{"compound": "crystalline Ta₃NbC₄ on an amorphous Al₂O₃ substrate, with 2 O/nm² at the interface", "method": "ML-r2SCAN", "remark": "a learned potential made the glass; this method failed a lab check", "effective work function [eV]": 4.89}
{"compound": "crystalline HfTaN₂ on an amorphous HfSiO₄ substrate, with 2 O/nm² at the interface", "method": "ML-r2SCAN", "remark": "a learned potential made the glass; this method failed a lab check", "effective work function [eV]": 5.03}
{"compound": "crystalline V3YN4 on amorphous ZrO2 with 4.5 O/nm² between them", "method": "ML-r2SCAN", "remark": "a learned potential made the glass; this method failed a lab check", "effective work function [eV]": 4.53}
{"compound": "crystalline MoC on an amorphous SiO₂ substrate", "method": "ML-r2SCAN", "remark": "a learned potential made the glass; this method failed a lab check", "effective work function [eV]": 4.18}
{"compound": "largely disordered HfSr on amorphous HfO2", "method": "ML-r2SCAN", "remark": "a learned potential made the glass; this method failed a lab check", "effective work function [eV]": 3.30}
{"compound": "HfZr on an amorphous HfSiO₄ substrate, with 7 O/nm² at the interface", "method": "ML-r2SCAN", "remark": "a learned potential made the glass; this method failed a lab check", "effective work function [eV]": 3.87}
{"compound": "Ti₃N on an amorphous HfO₂ substrate", "method": "ML-r2SCAN", "remark": "a learned potential made the glass; this method failed a lab check", "effective work function [eV]": 3.58}
{"compound": "V₃Hf on an amorphous ZrO₂ substrate", "method": "ML-r2SCAN", "remark": "a learned potential made the glass; this method failed a lab check", "effective work function [eV]": 3.79}
{"compound": "crystalline Nb₃YN₄ on an amorphous ZrO₂ substrate", "method": "ML-r2SCAN", "remark": "a learned potential made the glass; this method failed a lab check", "effective work function [eV]": 3.56}
{"compound": "Hf₃Zn on an amorphous SiO₂ substrate", "method": "ML-r2SCAN", "remark": "a learned potential made the glass; this method failed a lab check", "effective work function [eV]": 3.81}
{"compound": "largely disordered LuNi on amorphous ZrO2 with 4.5 O/nm² between them", "method": "ML-r2SCAN", "remark": "a learned potential made the glass; this method failed a lab check", "effective work function [eV]": 3.48}
{"compound": "AlHf on an amorphous HfSiO₄ substrate", "method": "ML-r2SCAN", "remark": "a learned potential made the glass; this method failed a lab check", "effective work function [eV]": 3.93}